# Approximate values from a learned model for real and hypothetical materials (not first-principles results)

When Cd3O2(SeO4) (P-1, no. 2) is calculated with ML-r2SCAN meta-GGA, the hole eff. mass is 2.97 m_e.
When Ba3Ca5Te8 (R-3m) is calculated with ML-r²SCAN+rVV10, the hole eff. mass is 0.62 m_e.
We ran ML-r²SCAN+rVV10 on cesium cerium yttrium selenide (Cs4CeY3Se8) (R-3m, no. 166) and found that its hole eff. mass is 35 m_e.
We ran ML-r²SCAN+rVV10 on potassium gallium antimonide (K3GaSb2) (Ibam, no. 72) and found that its hole eff. mass is 1.70 m_e.
We ran ML-r²SCAN+U+rVV10 on potassium manganese bromide (K2Mn3Br8) (C2/m, no. 12) and found that its hole eff. mass is 6.6 m_e.
We ran ML-r²SCAN+U on Bi3Si2O8 (Pc, no. 7) and found that its hole eff. mass is 3.4 m_e.
When Ca2LaAlNp2O7 (Ama2, no. 40) is calculated with ML-r²SCAN+U, the hole eff. mass is 3.7 m_e.
We ran ML-r2SCAN meta-GGA on scandium silver antimonide (Sc3Ag3Sb4) (I-43d, no. 220) and found that its hole eff. mass is 0.94 m_e.
We ran ML-r²SCAN+rVV10 on C10H11NOP (P-1, no. 2) and found that its hole eff. mass is 7.7 m_e.
We ran ML-r²SCAN+rVV10 on Eu2I3Cl (P3m1, no. 156) and found that its hole eff. mass is 27.0 m_e.
We ran ML-r²SCAN+rVV10 on Sc3SeBr7 (P-3, no. 147) and found that its hole eff. mass is 1.79 m_e.
We ran ML-r²SCAN+U on cobalt manganese zirconium oxide (CoMn2ZrO6) (P1, no. 1) and found that its hole eff. mass is 2.41 m_e.
We ran ML-HSE06 with spin-orbit coupling where it matters, averaged at 300 K, over all directions on barium aluminum phosphide (BaAl2P2) (P21/c, no. 14) (carriers: holes) and found that its HSE06 mean hole effective mass mh* is 0.86 m_e.
We ran ML-r²SCAN+rVV10 on potassium actinium chromium sulfide (K3Ac2CrS6) (C2/m, no. 12) and found that its hole eff. mass is 3.4 m_e.
We ran ML-r²SCAN+rVV10 on C7H12NaNO3S (C2, no. 5) and found that its hole eff. mass is 8.6 m_e.
We ran ML-r²SCAN+U on Ac2U2CrMoO11 (Cm, no. 8) and found that its hole eff. mass is 6.9 m_e.
We ran ML-HSE06 with spin-orbit coupling where it matters, averaged at 300 K, over all directions on aluminum tin tantalum oxide (AlSnTaO6) (P-421m, no. 113) and found that its HSE06 mean hole effective mass mh* is 1.81 m_e.
We ran ML-r²SCAN+U+rVV10 on Cs2ZrSCl5 (I4mm, no. 107) and found that its hole eff. mass is 4.3 m_e.
We ran ML-r²SCAN+rVV10 on C10H18Ni2N4O10 (P21) and found that its hole eff. mass is 15.1 m_e.
When copper niobium oxide (Cu3NbO4) (P1, no. 1) is calculated with ML-r2SCAN meta-GGA, the hole eff. mass is 4.8 m_e.
When Sc4H10CaN8S6 (P-1, no. 2) is calculated with ML-r²SCAN+rVV10, the hole eff. mass is 2.85 m_e.
When K3Rb3Na2Fe2Cl12 (C2/m) is calculated with ML-r²SCAN+U+rVV10, the hole eff. mass is 29.5 m_e.
When CsSr2IO6 (R3, no. 146) is calculated with ML-r2SCAN meta-GGA, the hole eff. mass is 11.7 m_e.
When Ca(IO3)2·4H2O (P21/c, no. 14) is calculated with ML-r²SCAN+rVV10, the hole eff. mass is 8.1 m_e.